Surrogate-model predictions

crystal & theory & remark & work of separation [J/m²] \\
\hline
fcc Au(110) grown on rhombohedral Ba2PCl(0001) & surrogate r²SCAN+rVV10 & this method failed a lab check: work of separation & 0.65 \\
δ-NbN(100) grown on cubic Y2Ti2O7(100) & surrogate r²SCAN+rVV10 & this method failed a lab check: work of separation & 1.45 \\
Sr(001) on an antifluorite-type Li2O(111) substrate & surrogate r²SCAN+rVV10 & this method failed a lab check: a work of adhesion's change between two substrates & 0.27 \\
fcc Cu(111) grown on rhombohedral CsICl2(11-20) & surrogate r²SCAN+rVV10 & this method failed a lab check: work of separation & 1.37 \\
Im-3m Mo(100) on Fm-3m LaSb(100) & surrogate r²SCAN+rVV10 & - & 3.02 \\
hexagonal Ru(0001) grown on β-PbF2(110) & surrogate r²SCAN+rVV10 & this method failed a lab check: work of separation & 0.79 \\
orthorhombic Ag3AsS4(010) grown on tetragonal Ag2BaGeS4(110) & surrogate r²SCAN+rVV10 & - & 0.53 \\
Rh(111) on an anti-CdI2-type Nb2C(01−11) substrate & surrogate r²SCAN+rVV10 & this method has passed no lab check, and failed one on pairs that react & 4.81 \\